crystal; symmetry; theory; longitudinal wave velocity [km/s]
Sr12Ni6Ag; Im-3, No. 204; ML-r2SCAN meta-GGA; 3.09